LaGaF (space group R-3m) | ML-r2SCAN+rVV10 | shear modulus μ: 43.8 GPa
K6WP4 (space group P6_3mc) | ML-r2SCAN+rVV10 | estimated energy gap: 1.12 eV
Ta5In3Pd5Rh3 (space group Cmmm) | ML-DFT-r2SCAN | bulk modulus K: 179 GPa
half-Heusler DyPdBi, (110) surface, from the bulk band edges | ML-DFT-HSE06 (remark: 4f levels left out) | VBM depth below vacuum: 3.62 eV